Task: estimate the ML-r2SCAN result for triclinic Na₂ZrSi₃O₉ [P-1].
Answer: mean energy of the longitudinal polar phonons 66.6 meV

Task: estimate the ML-r²SCAN+rVV10 result for triclinic AlZn₂Cr₃SnS₉ [P1] (for T = 300 K).
Answer: c-axis lattice thermal conductivity 4.7 W m⁻¹ K⁻¹